Learned estimates of DFT results (not first-principles results).

We ran ML-r2SCAN+rVV10 on amorphous Al0.37Ge0.32Ba0.31O1.505 (remark: a learned potential made the glass) and found that its elastic modulus (E) is 62 GPa.

We ran ML-r2SCAN+rVV10 on amorphous Al0.55Ba0.26Si0.14La0.05OxNy (N/(N+O) = 0.22) (remark: a learned potential made the glass) and found that its elastic modulus (E) is 89 GPa.

When amorphous Zn0.56Sn0.28Ga0.16O1.36 is calculated with ML-r2SCAN+rVV10 (remark: a learned potential made the glass), the elastic modulus (E) is 110 GPa.

We ran ML-r2SCAN+rVV10 on amorphous As21Se48Si23Te8 (remark: a learned potential made the glass) and found that its elastic modulus (E) is 14.7 GPa.

We ran ML-r2SCAN+rVV10 on amorphous Sb50As19Te31 (remark: a learned potential made the glass) and found that its elastic modulus (E) is 26.4 GPa.

When amorphous Ta0.76Hf0.19La0.05O2.355 is calculated with ML-r2SCAN+rVV10 (remark: a learned potential made the glass), the elastic modulus (E) is 98 GPa.

We ran ML-r2SCAN+rVV10 on amorphous B0.42N0.34H0.24 (ρ = 2.009 g/cm³) (remark: a learned potential made the glass) and found that its elastic modulus (E) is 156 GPa.

We ran ML-r2SCAN+rVV10 on amorphous Ge17S71Sb12 (remark: a learned potential made the glass) and found that its elastic modulus (E) is 14.6 GPa.

We ran ML-r2SCAN+rVV10 on amorphous Ge26In20S9Si45 (remark: a learned potential made the glass) and found that its elastic modulus (E) is 79 GPa.

When amorphous Ti59La34Si7 oxide is calculated with ML-r2SCAN+rVV10 (remark: a learned potential made the glass), the elastic modulus (E) is 99 GPa.

We ran ML-r2SCAN+rVV10 on amorphous Ge29Te42Se29 (remark: a learned potential made the glass) and found that its elastic modulus (E) is 18.6 GPa.

We ran ML-r2SCAN+rVV10 on amorphous La53Ga36Al11 oxide (remark: a learned potential made the glass) and found that its elastic modulus (E) is 85 GPa.